# Learned estimates of DFT results for materials that may not exist (not simulated directly)

When Dy₂In₃Sn intermetallic in #25 is calculated with ML-r2SCAN, the imaginary part of the interband dielectric function at 0.75 eV is 46.5.

We ran ML-r2SCAN on Sc₂NbSN in #6 and found that its imaginary part of the interband dielectric function at 0.75 eV is 26.2.